## bilayer of Mg(OH)2
ML-r2SCAN+rVV10 results
remark: this method failed a lab check
reversible work of separation per unit interface area: 0.55 J/m^2